Estimates, from a fitted model

Each compound, then its ML-estimated highest zone-centre phonon frequency [cm⁻¹]
Cs₃Bi₂CBr₅ 527
Ba2Li2Cd3Ge3 280
Ca₃MoCl₄O₁₆ 1096
SbSe 199
YAl2BrO4 841
MnTa(GeSe₃)₃ 330
Zn₀.₉₉Mn₀.₀₁S (zinc manganese sulfide) 309
TmLa₂BrO₄ 582
LiFeAg8O7 599
Nb2NiS6 436
LaCaSnH (lanthanum calcium tin hydride) 725
NaFeSO₄F 1197
TiH₃NCl₄ 1971
BeTe₀.₈Se₀.₂ 544
FeH2MoO5 2276
tetragonal K₄PbS₄ (potassium lead sulfide) (I4/m, tetragonal) 334
Sc₃TbB₄O₁₂ 1346
NbSb (niobium antimonide) 233
Ba₄Al₂FeTe₆F₄ 423
NaGaH2CO5 3116
KGaSnS₄ (potassium gallium tin sulfide) 410
trigonal Cs₅MnP₂O₈F₂ (P3, trigonal) 1124
Rb₄Ni₃Fe₆Pt₆S₂₀ 411
ScH₃O₃ 3882
BaGeAs2O8 956
VFeWO₇ (vanadium iron tungsten oxide) 1012
Y₆VHS₁₁ 711
Fe2NiS4 378
Cs₂LiYbF₆ (cesium lithium ytterbium fluoride) 491
Cs2NaMnC6Li6 1357
Sn0.88In0.12S (Pnma) 292
RbFe₂AuC₂ (rubidium iron gold carbide) 1172